All results below come from a machine-learned surrogate that estimates what the named method would give; none is a calculation or measurement. Some random noise has been added.

Here the relaxed adhesion energy (work per area to split the interface, minimized over which surface keeps the impurity) for TiAl(101) on HfO2(110) (polar orthorhombic hafnia structure) with 8.9e14 atoms/cm² of chlorine trapped beneath the film (remark: this method failed a lab check: a work of adhesion's change between two substrates) is given by surrogate r²SCAN+rVV10 as 1.03 J m⁻².
We consider an interface holding 5.8e14 atoms/cm² of hydrogen between Sn(100) and PdCoO2(01-12) (delafossite structure) (remark: this method has passed no lab check, and failed one on pairs that react), for which the surrogate r²SCAN+rVV10 film-substrate work of separation (including relaxation, with the impurity remaining on the surface where it is more stable) is 1.1 J m⁻².
The table lists the surrogate r²SCAN+rVV10 impurity-modified work of separation for the Ga(010)/ZrO2(110) (polar orthorhombic hafnia structure) stack with hydrogen at 11.7 atoms per nm² between the layers (remark: this method failed a lab check: a work of adhesion's change between two substrates) as 0.5 J m⁻².
Next is Pb(111) on TaN(10-10) (tungsten carbide structure) with chromium at an areal density of 13.6 nm^-2 between them (remark: not checked against measurements), where surrogate DFT (r2SCAN) puts the relaxed separation work (lower of the values for leaving the impurity on the film or on the substrate) at 2.3 J m⁻².
For a film of W(110) on V-terminated V3Si(001) (A15 structure) with an amount of oxygen equivalent to 2/3 ML at the interface (remark: not checked against measurements), the surrogate DFT (r2SCAN) relaxed separation work (lower of the values for leaving the impurity on the film or on the substrate) is 2.1 J m⁻².
As for Ir(111) on RuO2(101) (rutile structure) with 8.2e14 chromium atoms per square centimetre between them (remark: not checked against measurements), the film-substrate work of separation (including relaxation, with the impurity remaining on the surface where it is more stable) with surrogate DFT (r2SCAN) comes out at about 3.0 J m⁻².
Note on the Pb(111)/AlF3(01-12) (rhombohedral trifluoride structure) boundary decorated with phosphorus at an areal density of 12.5 nm^-2 (remark: this method failed a lab check: a work of adhesion's change between two substrates): relaxed film-substrate work of separation with surrogate r²SCAN+rVV10 is about 0.3 J m⁻².
